At the ML-DFT-r2SCAN level, ScRu on AlGaN2 (10-10) shows an interface energy of 0.20 J/m².

According to ML-DFT-r2SCAN, the (102) surface of Be2MnN2 (P42/nmc, No. 137) has an ionization energy of 3.50 eV.

According to ML-HSE06 + SOC, the InGaAs (In content 56.25%)–InAlAs (In content 25%) heterointerface on a (001) GaAs substrate (remark: this method failed a lab check) has an electron barrier from the first layer into the second of 0.61 eV.

At the ML-r2SCAN with hybrid band edges level, the GaN/a-Ga0.7Nb0.3O1.8 interface (remark: a learned potential made the glass; this method failed a lab check) shows an electron barrier of 1.16 eV.

At the ML-DFT-HSE06 level, SiNF (Pmn21, No. 31) shows an electronic permittivity of 2.75.

According to ML-r2SCAN+rVV10, Cmce CoGe2(201) on R3c LiTaO3(11-20) (remark: this method failed a lab check) has a work of separation of 0.88 J/m².

According to ML-r2SCAN+U, the (110) surface of ScZrV2O6 (Ima2, No. 46) has a surface energy of 1.45 J/m².

According to ML-DFT-r2SCAN, Ta2(SeO4)(TeO3)2 (C2/c, No. 15) has an electronic permittivity of 4.53.

At the ML-DFT-r2SCAN level, the (42-1) surface of Zn2Sc2C3 (C2/m, No. 12) shows a surface energy of 1.25 J/m².

At the ML-DFT-r2SCAN level, SrPa2O6 (P-3m1, No. 164) shows a bulk modulus of 165 GPa.

At the ML-DD-RSH-CAM with spin-orbit coupling level, Y2PdTe3 (Pnma, No. 62) shows a predicted band gap of 0.68 eV.

According to ML-r2SCAN+rVV10, amorphous Zn0.56Hf0.36Sn0.08O1.44 (remark: a learned potential made the glass) has a density of 7.40 g/cm³.